# A fitted model's guesses for known or invented materials

ML-DFT-r2SCAN predicts that the (01-2) face of Gd4Zr3O12 [P-1, no. 2] (from the bulk band edges) has an ionization potential of 6.39 eV.
ML-DFT-r2SCAN predicts that Rh-doped Ni at 550 K has a free energy of grain boundary segregation of -0.25 eV.
ML-r²SCAN+rVV10 gives KPrSnSeS2 [P3m1] (remark: 4f levels left out) an estimated energy band gap of 1.54 eV.
ML-r²SCAN+U gives CuMnGeO4 [F222, no. 22] an elastic shear modulus of 42.0 GPa.
ML-r²SCAN+rVV10 with HSE06 band edges predicts that a Sb(0001) coating on rutile-structured TiO2(110) has a Schottky barrier Φn of 0.61 eV.
ML-DFT-r2SCAN predicts that SiAlOx glass (Si:Al = 66:34) (remark: a learned potential made the glass) has a per-atom formation energy of -2.96 eV/atom.
ML-DFT-r2SCAN predicts that the TiNi3–BeTe(001) interface has an interfacial energy per unit area (γ_int) of 1.40 J/m2.
ML-DFT-r2SCAN gives the (10-10) face of GaBO3 [P-31m, no. 162] (from the bulk band edges) an ionization potential of 8.77 eV.